* ScZrTi2 in P4mm: ML-r²SCAN energy of the lowest plasmon mode 11.3 eV
* Co11Y3 in No. 71: ML-r²SCAN energy of the lowest plasmon mode 12.1 eV
* La4Pd3Si in No. 25: ML-r²SCAN energy of the lowest plasmon mode 11.5 eV
* La2MnCuN in P4/mmm: ML-r²SCAN energy of the lowest plasmon mode 11.5 eV